Rough figures, taken from calculations and perturbed at random.

The approximate r2SCAN+rVV10 with HSE06 band edges value of the Ev(bottom layer) - Ev(top layer) for a vertical ScOBr/SnSe2 heterostructure of monolayers (remark: this method failed a lab check: barrier for holes) is about 1.5 eV.
The pairing energy (positive if bound) for neutral defects that approximate HSE06 assigns to Ca on Hf's site next to interstitial H in monoclinic HfO2 (P21/c) (remark: the host may rearrange around Ca_Hf(0)) is 5.25 eV.
Approximate r2SCAN with HSE06 band edges puts the p-SBH for Tb in contact with AlGaSb2 (001) (remark: this method failed a lab check: a barrier's change between two contacts on one III–V crystal; this method failed a lab check: a barrier's change between two nitrides or other such compounds on Si or Ge; 4f levels left out) at about 0.89 eV.
The approximate r2SCAN+rVV10 with HSE06 band edges functional places the Ev(film) - Ev(substrate) for the rhombohedral RbLaS2 (0001)/cubic ZrO2 (111) heterojunction at 4.47 eV.
The approximate r2SCAN+rVV10 with HSE06 band edges value of the Ev(film) - Ev(substrate) for P63/mmc CaIn2P2(10-10) on F-43m InP(110) is 1.00 eV.
The energy at the Ge site in bulk Si0.75Ge0.25 relative to the main interface site that approximate r²SCAN assigns to the Si0.75Ge0.25/Si(110) heterojunction with Be on an interfacial Ge or Si site (incorporated dose: 1.19x10^14 at/cm2) (remark: the alloy is an ordered stand-in) is about -0.01 eV.
If approximate r2SCAN with HSE06 band edges is used for TiFe in contact with Si (001) (remark: this method failed its lab check), the resulting n-SBH is -0.1 eV.
